Machine-learning estimates, not calculations

Formula; Functional; Remark; Result
diplatinum silicide (101) [I4/mmm]/rhodium(111) [Fm-3m] junction; ML-r2SCAN+rVV10; -; work of separation per unit area 3.44 J/m²
HfRu(110) [Pm-3m]/HgCdTe2(112) [P-4m2] [zincblende (110)] junction; ML-r2SCAN+rVV10; this method failed a lab check: work of separation; work of separation per unit area 2.08 J/m²
LuIr2(111) [Fd-3m]/V6C5(0001) [P3_112] junction; ML-r2SCAN+rVV10; -; work of separation per unit area 5.41 J/m²
lutetium phosphate (100) [I4_1/amd]/bismuth oxyselenide (101) [I4/mmm] junction; ML-r2SCAN+rVV10; -; work of separation per unit area 0.37 J/m²
Pnma NiSi(001) on R-3m KErS2(10-14); ML-r2SCAN+rVV10; this method failed a lab check: work of separation; work of separation per unit area 1 J/m²
scandium antimonide (100) [Fm-3m]/FeNi3(100) [Pm-3m] junction; ML-r2SCAN+rVV10; -; work of separation per unit area 2.79 J/m²
gold(111) [Fm-3m]/xenon(100) [Fm-3m] junction; ML-r2SCAN+rVV10; this method failed a lab check: work of separation; work of separation per unit area 0.27 J/m²
Fm-3m CoSi2(110) on P42/mnm TiO2(110); ML-r2SCAN+rVV10; this method failed a lab check: work of separation; work of separation per unit area 1.37 J/m²
Pm-3m TiRe(110) on R-3 Y6WO12(10-11); ML-r2SCAN+rVV10; this method failed a lab check: work of separation; work of separation per unit area 1.93 J/m²
Ca(111) on VC(001) (rock salt structure); ML-r2SCAN+rVV10; this method has passed no lab check, and failed one on pairs that react; interface separation energy 1.95 J/m²
P4/mbm Hf3Si2(100) on P42/mnm GeO2(100); ML-r2SCAN+rVV10; this method failed a lab check: work of separation; work of separation per unit area 2.81 J/m²
Ni5Ge3(100) [C2]/holmium arsenide (100) [Fm-3m] junction; ML-r2SCAN+rVV10; -; work of separation per unit area 2 J/m²